# Surrogate-model predictions for possibly hypothetical materials

When Be20ZnSn3N16 in Pmmn is calculated with ML-r²SCAN with spin–orbit coupling, the valence spin splitting coefficient α is 0.0000 eV Å. We ran ML-r²SCAN with spin–orbit coupling on NaGaO(TeO4) in C2/c and found that its valence spin splitting coefficient α is 0.0000 eV Å. When O3Br in Fmmm is calculated with ML-r²SCAN with spin–orbit coupling, the valence spin splitting coefficient α is 0.0000 eV Å. We ran ML-r²SCAN with spin–orbit coupling on Np2O5Cl4 in P-1, No. 2 and found that its valence spin splitting coefficient α is 0.0000 eV Å. We ran ML-r²SCAN with spin–orbit coupling on Sr2InAsO6 in P-1, No. 2 and found that its valence spin splitting coefficient α is 0.0000 eV Å. We ran ML-r²SCAN with spin–orbit coupling on NaLi2ErI6 in C2, No. 5 and found that its valence spin splitting coefficient α is 0.0787 eV Å. When Cs7MgTe3O6F9 in P-4, No. 81 is calculated with ML-r²SCAN with spin–orbit coupling, the valence spin splitting coefficient α is 0.0675 eV Å. We ran ML-r²SCAN with spin–orbit coupling on Cs3KHg2H8 in P-3m1, No. 164 and found that its valence spin splitting coefficient α is 0.0000 eV Å.